Machine-learning estimates, not calculations

Sr substituting for Y paired with Cd substituting for Y (Sr_{Y}–Cd_{Y}) in cubic Y2O3 was studied in ML-HSE06 (remark: shallow levels aren't counted), where its (1-/2-) defect level below the bottom of the conduction band equals 4.3 eV.
Sc on Si's site next to interstitial O in 4H-SiC in P63mc was studied in ML-estimated HSE06, where its E_bind (EF at the VBM, positive means attraction) equals 1.5 eV.
Within ML-estimated HSE06, Zr substituting for Zn paired with Ag substituting for Zn (Zr_{Zn}–Ag_{Zn}) in ZnO is found to have an E_bind (Ag_{Zn}^{0} + Zr_{Zn}^{2+} ⇌ (Ag_{Zn}-Zr_{Zn})^{2+}, positive means attraction) of 0.25 eV.
Li at an interstitial site paired with H at an interstitial site (Li_{i}–H_{i}) in 2H-WSe2 was studied in ML-predicted HSE06 (remark: shallow levels aren't counted), where its (1+/0) defect level above the top of the valence band equals 1.18 eV.
A Hf-on-O antisite paired with Be substituting for Hf (Hf_{O}–Be_{Hf}) in monoclinic HfO2 in P21/c, monoclinic was studied in ML-HSE06, where its E_bind (Be_{Hf}^{2-} + Hf_{O}^{0} ⇌ (Be_{Hf}-Hf_{O})^{2-}, positive means attraction) equals 2.24 eV.
Within ML-estimated HSE06, Ba substituting for Zr paired with Al substituting for Zr (Ba_{Zr}–Al_{Zr}) in m-ZrO2 is found to have an E_bind (Al_{Zr}^{0} + Ba_{Zr}^{0} ⇌ (Al_{Zr}-Ba_{Zr})^{0}, positive means attraction) of 1.89 eV.
Cr at an interstitial site paired with Ge substituting for W (Cr_{i}–Ge_{W}) in tungstenite (WS2) in P63/mmc, hexagonal was studied in estimated HSE06 (remark: shallow levels aren't counted), where its (1+/0) defect level above the top of the valence band equals 0 eV.
Within ML-predicted HSE06, Y_{i} migration in corundum Al2O3 (q = +3) is found to have a migration barrier of 3.84 eV.
Na at an interstitial site paired with C substituting for S (Na_{i}–C_{S}) in 2H-MoS2 was studied in ML-estimated HSE06 (remark: shallow levels aren't counted), where its (1+/0) defect level below the bottom of the conduction band equals 1.24 eV.
Within ML-estimated HSE06, Na on Cd's site next to Sc on Cd's site in zinc-blende CdTe in F-43m is found to have an E_bind (neutral defects, positive means attraction) of 1.82 eV.
Cu at an interstitial site paired with Ag substituting for Ga (Cu_{i}–Ag_{Ga}) in monoclinic Ga2O3 was studied in ML-estimated HSE06, where its E_bind (EF at midgap, positive means attraction) equals 2.07 eV.
Within estimated HSE06, Sr substituting for Sn paired with N substituting for O (Sr_{Sn}–N_{O}) in rutile SnO2 is found to have an E_bind (N_{O}^{2+} + Sr_{Sn}^{1-} ⇌ (N_{O}-Sr_{Sn})^{1+}, positive means attraction) of 3.21 eV.